* V2MoPb2 (space group P4/mbm): ML-r²SCAN bulk modulus 70 GPa
* F<sub>2</sub>O<sub>3</sub>WZn (space group No. 63), F monovacancy: ML-r2SCAN with HSE06 band edges (remark: further charges may be stable) transition level above valence band (+1/0) 4.35 eV
* GaSb(110) covered by Rh<sub>3</sub>Te<sub>2</sub>: ML-r2SCAN with HSE06 band edges (remark: this method failed a lab check) electron barrier 0.48 eV
* GeSc<sub>5</sub>Si<sub>2</sub> (111) (space group No. 140): ML-r²SCAN work function 3.45 eV
* Cs2LiAs (space group Cmcm): ML-r2SCAN+rVV10 hole mass 3.2 m_e
* AgO<sub>8</sub>Se<sub>2</sub>Y (10-1) (space group No. 12): ML-r²SCAN surface energy 0.36 J/m²
* Cs<sub>3</sub>Ge<sub>7</sub>La<sub>8</sub>Se<sub>9</sub> (space group No. 8): ML-r2SCANh formation energy -1.62 eV per atom
* TeZn (10-12) (space group No. 164): ML-r2SCAN+rVV10 surface energy 0.28 J/m²